Zn8FeIn3O9N3 (P1), (120) facet; ML-r2SCAN meta-GGA; surface energy 1.10 J/m^2